Machine-learning estimates, not calculations

{"formula": "zincblende InP", "sg": "#216", "case": "diffusion of interstitial niobium, 1+ charge state", "xc": "ML-estimated HSE06", "migration barrier [eV]": 1.26}
{"formula": "fluorite-type CaF2", "sg": "#225", "case": "diffusion of interstitial molybdenum, 1+ charge state", "xc": "surrogate HSE06", "migration barrier [eV]": 1.84}
{"formula": "rocksalt MgO", "sg": "#225", "case": "oxygen-vacancy-assisted migration of oxygen-site phosphorus, neutral charge state", "xc": "ML-r²SCAN", "migration barrier [eV]": 4.05}
{"formula": "rutile SnO2", "sg": "#136", "case": "diffusion of interstitial germanium, 2+ charge state", "xc": "ML-r²SCAN", "migration barrier [eV]": 1}